A fitted model's guesses for materials that may not exist (not first-principles results)

We ran an ML model of a learned potential on Si0.74Al0.22Sc0.04O1.68N0.126 glass and found that its ρ_mass is 2.41 g cm⁻³. When Ge38Si62 glass is calculated with an ML model of a learned potential, the ρ_mass is 4.19 g cm⁻³. When Ge19Ga15S66 glass is calculated with an ML model of a learned potential, the ρ_mass is 2.78 g cm⁻³. We ran an ML model of a learned potential on amorphous Si80Mg15Y5 oxynitride with 39% N and found that its ρ_mass is 2.83 g cm⁻³. When amorphous As44S24Te32 is calculated with an ML model of a learned potential, the ρ_mass is 4.49 g cm⁻³. When Si0.95Ti0.05O1.31N0.46 glass is calculated with an ML model of a learned potential, the ρ_mass is 2.51 g cm⁻³. We ran an ML model of a learned potential on Sb28Ge14Te35Se23 glass and found that its ρ_mass is 5.46 g cm⁻³. When amorphous Sb51Ta45Al4 oxide is calculated with an ML model of a learned potential, the ρ_mass is 5.39 g cm⁻³. When amorphous Si82Ta18 oxide is calculated with an ML model of a learned potential, the ρ_mass is 3.07 g cm⁻³. We ran an ML model of a learned potential on 47Al2O3–29.1SiO2–14.5La2O3–9.4Ta2O5 glass (mol%) and found that its ρ_mass is 4.19 g cm⁻³. We ran an ML model of a learned potential on amorphous As28Ge23S49 and found that its ρ_mass is 3.23 g cm⁻³. We ran an ML model of a learned potential on Si0.45Al0.4Ti0.15O1.309N0.327 glass and found that its ρ_mass is 2.80 g cm⁻³. We ran an ML model of a learned potential on Si0.89La0.07Mg0.04O0.983N0.628 glass and found that its ρ_mass is 2.98 g cm⁻³. We ran an ML model of a learned potential on 81SiO2–19La2O3 glass (mol%) and found that its ρ_mass is 3.63 g cm⁻³. When Ta0.45Ga0.41Al0.14O1.121N0.552 glass is calculated with an ML model of a learned potential, the ρ_mass is 6.06 g cm⁻³. When 49.2SiO2–39.1SrO–11.7Al2O3 glass (mol%) is calculated with an ML model of a learned potential, the ρ_mass is 3.26 g cm⁻³. When amorphous Si92La8 oxynitride with 24% N is calculated with an ML model of a learned potential, the ρ_mass is 2.83 g cm⁻³. We ran an ML model of a learned potential on As27Ge13S56Te4 glass and found that its ρ_mass is 3.02 g cm⁻³. When As22S21Se57 glass is calculated with an ML model of a learned potential, the ρ_mass is 3.76 g cm⁻³. We ran an ML model of a learned potential on 42.2Y2O3–43.8TiO2–14.1Al2O3 glass (mol%) and found that its ρ_mass is 4.62 g cm⁻³. When amorphous Sr38Si36Al26 oxynitride with 20% N is calculated with an ML model of a learned potential, the ρ_mass is 3.48 g cm⁻³. We ran an ML model of a learned potential on 68.4SiO2–25.7Al2O3–5.9Y2O3 glass (mol%) and found that its ρ_mass is 2.68 g cm⁻³. We ran an ML model of a learned potential on 34.2Al2O3–47SrO–18.8SiO2 glass (mol%) and found that its ρ_mass is 3.40 g cm⁻³. We ran an ML model of a learned potential on amorphous Si84La11Y5 oxynitride with 29% N and found that its ρ_mass is 3.17 g cm⁻³. We ran an ML model of a learned potential on 46.7Al2O3–36.1SiO2–17.2Sc2O3 glass (mol%) and found that its ρ_mass is 2.93 g cm⁻³. We ran an ML model of a learned potential on amorphous As31S69 and found that its ρ_mass is 2.74 g cm⁻³. When Ge47Sb15As12Se26 glass is calculated with an ML model of a learned potential, the ρ_mass is 4.99 g cm⁻³. When Si0.53Ta0.28Sr0.19O1.232N0.479 glass is calculated with an ML model of a learned potential, the ρ_mass is 4.61 g cm⁻³. We ran an ML model of a learned potential on 90SiO2–10MgO glass (mol%) and found that its ρ_mass is 2.23 g cm⁻³. When 49MgO–34SiO2–17TiO2 glass (mol%) is calculated with an ML model of a learned potential, the ρ_mass is 2.95 g cm⁻³. When Y0.63Si0.37O1.311N0.25 glass is calculated with an ML model of a learned potential, the ρ_mass is 4.38 g cm⁻³. We ran an ML model of a learned potential on Si5Ge8Se67S20 glass and found that its ρ_mass is 3.47 g cm⁻³.